The ML-estimated bandgap of Ir3YbClO7 is of order 1.3 electron volts.
For S3Sr, the room-temperature ML-estimated band gap is 3.19 eV.
Typical value at room temperature, ML-estimated band gap of Sr2SiTe2S2: 2.0 eV
The reference value for the ML-estimated bandgap of GaCdAgTe3 is 1.78 electron volts.
The ML-estimated band gap exhibited by SnRhTi is 0.09 eV.
HfCr2S5 (RT): ML-estimated fundamental band gap = 1.01 electron-volts
Under ambient conditions, In1.65Cu0.46Se2.54 has an ML-estimated forbidden gap of 0.97 eV.
Slide 4: As0.99Sb0.01I3 at a glance
ML-estimated band-gap energy: 2.57 eV
Ca3.03Tb0.97Bi3 displays an ML-estimated band gap energy of 0.09 eV.
# ML-estimated E_g of GaK5S4: 3.84 eV
FeRbLi3O3 (Cc, monoclinic): ML-estimated bandgap = 3.56 eV
IIRC the ML-estimated bandgap of Nb6PSb3O25 is around 3.3 electronvolts.
PtK2O3 (RT): ML-estimated bandgap = 1.56 eV
The ML-estimated band gap exhibited by Fe1.945P0.0296V0.0033O3 is 2.23 electron volts.
Summary
Sr0.28Zr6.72O8N4
ML-estimated band gap E_g: 3.21 electron volts
The ML-estimated fundamental band gap of ZnCs2Se2 takes the value 3.7 electronvolts.